Compound; Method; Remark; Result
amorphous Si60Ge13Se27; ML-r2SCAN+D3; a learned potential made the glass; predicted band gap excluding tail states 1.61 eV
amorphous Ge32As12Te41Se15; ML-HSE06; a learned potential made the glass; predicted band gap excluding tail states 1.41 eV
amorphous Se94Al6 oxynitride with 7% N; ML-r²SCAN; a learned potential made the glass; predicted bandgap with tail states 2.79 eV
a-S₃₄Sb₃₁Ga₂₅Si₁₀; ML-r2SCAN+D3; a learned potential made the glass; predicted band gap excluding tail states 1.46 eV